Output of a DFT surrogate for materials that may not exist (not calculations):

Compound	Space group	Method	Result
trigonal Hf$_2$VC$_3$ (hafnium vanadium carbide)	P-3m1, No. 164	ML-r2SCAN meta-GGA	maximum phonon frequency 757 1/cm
monoclinic Rh$_3$Pd$_2$ intermetallic	C2/m, No. 12	ML-r2SCAN meta-GGA	ε$_2$ at 633 nm 26.5